Estimates, from a fitted model

For each compound: ML-estimated room-temperature thermal conductivity [W/(m K)]; ML-estimated incompressibility [GPa]; ML-estimated hardness [GPa]; ML-estimated highest optical phonon frequency [cm⁻¹]; ML-estimated mean atomic volume [Å³]
Ba₀.₀₃Ca₀.₉₇Mg₂Sb₂ = 4.17 39.8 2.8 250 28.6
Pt₃Ru₃Sb₄ = 7.3 164 5.2 240 17.83
InNiSb = 40.0 92 4.8 170 19.69
Ba₀.₈₉Sr₀.₁₁F₂ = 3.48 58 1.4 300 19.28
Pb₀.₉₆SeSn₀.₀₄ = 1.50 52 0.51 44 28.7
Sm₂Hf₂O₇ = 1.96 175 13 770 13.51
Ca₀.₃₈Sr₀.₆₂F₂ = 3.85 72 1.6 360 15.15
CaSb₂H₂Cl₁₄ = 0.81 9.1 0.9 1100 27.3
GaN₀.₈C₀.₂ = 33.9 191 16 800 11.68
In₂RbS₄ = 1.22 29.7 1.4 370 26.7
Nd₃CrS₄ = 1.74 78 3.8 300 22.4
Sc0.4Yb1.6Si2O7 = 3.90 155 11 1000 12.29
Ba3Ag6W2Se16Si3 = 0.387 36.7 2.2 450 25.6
GdScSe₃ = 1.20 69 2.6 250 24.2
RbCl0.92F0.08 = 1.64 17.5 0.14 150 34.7
Sb₂MgS₄ = 1.41 28.4 1.1 360 24.1
BeSnP₂ = 19.3 80 8 590 19.68
La₃Si₂I₅O₆ = 2.07 34.9 3.4 940 24.8
ZnLi2 = 61 26.6 0.70 370 16.53
Rb₁.₃Cs₀.₇PdC₂ = 2.01 30.0 2.3 1900 27.5
Pr₃CoP₂AuO₁₂ = 2.05 105 6.4 1000 13.56
Cu0.92Cd4Sb3.93Sn8.07 = 16.5 51 2.0 170 28.2
CrTiO₃ = 5.00 179 14 660 10.10
BaLaCdTaO₆ = 1.70 129 6.5 770 14.54
LiCdSb = 3.12 41.4 2.1 230 24.1
Li₂Zr₀.₇Ge₀.₃TeS₆ = 1.18 30.9 2.0 450 21.5
Ca2Eu3Ho6TiO16 = 1.83 138 8 690 13.82
BaZr₂O₅ = 3.07 132 8 760 14.39
TlRbTe = 0.57 15.9 0.64 120 39.8
ordered K₀.₂Li₁.₈Te = 2.38 25.2 1.4 350 24.2
Cl₂CsSSb = 0.53 14.9 0.50 330 32.6
SrZnTe3Cl10 = 0.64 20.1 1.1 330 29.0